Approximate values: calculated results with some random noise added.

Approximate HSE06 hybrid DFT predicts the complex binding energy (positive = bound) for neutral pair from neutral constituents for Sn on Ga's site next to a vacancy of As in zinc-blende GaAs (F-43m) (remark: Sn_Ga–v_As can rearrange into a lower defect; v_As can rearrange into a lower defect) to be 1.6 eV.
The complex binding energy (positive = bound) for neutral pair from neutral constituents for Ge incorporated on the Zr sublattice neighboring Ge incorporated on the Zr sublattice in m-O₂Zr, according to approximate HSE06 hybrid DFT, is 0.69 eV.
Modelling C incorporated on the O sublattice neighboring Sr incorporated on the Hf sublattice in HfO₄Zr (Pc, an ordered alloy) with approximate HSE06 hybrid DFT, one finds that the complex binding energy (positive = bound) for neutral pair from neutral constituents is 4.5 eV.
The table lists the approximate HSE06 hybrid DFT complex binding energy (positive = bound) for neutral pair from neutral constituents for Mg incorporated on the Zr sublattice neighboring Ti incorporated on the Zr sublattice in baddeleyite (O₂Zr) as about 0.35 eV.
Next is Si incorporated on the In sublattice neighboring W incorporated on the In sublattice in bixbyite In₂O₃, where approximate HSE06 hybrid DFT puts the complex binding energy (positive = bound) for neutral pair from neutral constituents at about 0.17 eV.
The approximate HSE06 hybrid DFT result for the complex binding energy (positive = bound) for neutral pair from neutral constituents of Ga on Al's site next to interstitial H in wurtzite AlN (P63mc) is -0.09 eV.
With the approximate HSE06 hybrid DFT functional, the complex binding energy (positive = bound) for neutral pair from neutral constituents for B incorporated on the Si sublattice neighboring N incorporated on the C sublattice in 4H-CSi (P6₃mc) works out to about 3.9 eV.
We report the approximate HSE06 hybrid DFT complex binding energy (positive = bound) for neutral pair from neutral constituents for Si on In's site next to Si on In's site in CuAu-I ordered InGaAs2 (P-4m2, an ordered alloy) as -0.75 eV.
The approximate HSE06 hybrid DFT value of the complex binding energy (positive = bound) for neutral pair from neutral constituents for La incorporated on the Zr sublattice neighboring N incorporated on the O sublattice in monoclinic O₂Zr is about 2.0 eV.
As for C incorporated on the B sublattice neighboring C incorporated on the B sublattice in c-BN, the complex binding energy (positive = bound) for neutral pair from neutral constituents with approximate HSE06 hybrid DFT comes out at 1.60 eV.
The approximate HSE06 hybrid DFT functional places the complex binding energy (positive = bound) for neutral pair from neutral constituents for a vacancy of In next to a vacancy of P in zinc-blende InP (F-43m) (remark: v_In(0) can rearrange into a lower defect; the host may rearrange around v_In(0); v_In can rearrange into a lower defect) at 3.3 eV.
With exchange and correlation described by approximate HSE06 hybrid DFT, the complex binding energy (positive = bound) for neutral pair from neutral constituents for Si on the Hf site neighboring Ti incorporated on the Hf sublattice in zircon-type HfO₄Si is 0.53 eV.
The approximate HSE06 hybrid DFT complex binding energy (positive = bound) for neutral pair from neutral constituents for C incorporated on the Al sublattice neighboring La incorporated on the Al sublattice in alpha-Al₂O₃ (R3̄c) is about 0.76 eV.
Checked the approximate HSE06 hybrid DFT complex binding energy (positive = bound) for neutral pair from neutral constituents for Mg at a substitutional site neighboring Sn at a substitutional site in cubic diamond (C) and got about 5.00 eV.
Estimated complex binding energy (positive = bound) for neutral pair from neutral constituents for Re incorporated on the W sublattice neighboring a S monovacancy in 2H-S₂W (P6₃/mmc) (remark: the donor level of Re_W is probably too deep) (approximate HSE06 hybrid DFT): about 0.7 eV.
Density functional theory with approximate HSE06 hybrid DFT puts the complex binding energy (positive = bound) for neutral pair from neutral constituents for N incorporated on the O sublattice neighboring Si incorporated on the La sublattice in A-type La₂O₃ at about 2.97 eV.
